Estimates, from a fitted model

Columns: ML-estimated electrical resistivity [μΩ-cm]; ML-estimated thermal conductivity [W/(cm K)]; ML-estimated formation enthalpy [eV/atom]; ML-estimated modulus of compression [GPa]
Zr4Pd2Se 360 0.0209 -0.85 127
CaCr2As2 51 0.179 -0.60 66
tetragonal DyCo2B2N (I4/mmm) 54 0.219 -0.78 203
Si2Mo2C 71 0.210 -0.26 213
CeRhPb4 79 0.102 -0.45 67
YV5 100 0.096 0.05 109
TmAu2Ge2 41 0.195 -0.48 107
ScB2Os3 110 0.157 -0.39 297
PrGe2Ir2 59 0.157 -0.82 153
GdAl1.12Si0.88 56 0.162 -0.66 85
tetragonal LiCoP (P4/nmm) 77 0.152 -0.69 64
La14Pd11S 160 0.0164 -0.88 61
CaCr6B6C2 79 0.112 -0.40 222
NbN0.8703O0.0967 66 0.228 -1.19 280
RhB2 28 0.494 -0.26 260
cubic MgZr (Im-3m) 34 0.260 -0.03 63